Machine-learning estimates for known or invented materials (not first-principles results)

ML-r2SCAN+rVV10 with HSE06 band edges gives Co(0001) on Li2O(111) (antifluorite structure) a Schottky barrier height for electrons of 5.2 eV.
ML-r2SCAN+rVV10 with HSE06 band edges predicts that Ag(001) on La2SiO5(−101) (X1 oxyorthosilicate structure) has a Schottky barrier height for electrons of 2.8 eV.
ML-r2SCAN+rVV10 with HSE06 band edges predicts that Sn(100)/BiOCl(001) (matlockite type) has a Schottky barrier height for electrons of -0.1 eV.
ML-r2SCAN+rVV10 with HSE06 band edges predicts that CuZn(110) on LiNbO3(11−20) (lithium niobate structure) has a Schottky barrier height for electrons of 0.7 eV.